According to ML-DFT (r2SCAN), Ag5Li8 (I-43m) has a compression modulus of 35.8 GPa.
According to ML-DFT (r2SCAN), lithiotantite (Ta3LiO8) has a compression modulus of 121 GPa.
According to ML-DFT (r2SCAN), Lu2Pb2O7 (Fd-3m) has a compression modulus of 165 GPa.
According to ML-r2SCAN+rVV10, GaAl3N4 (Cm) has a compression modulus of 211 GPa.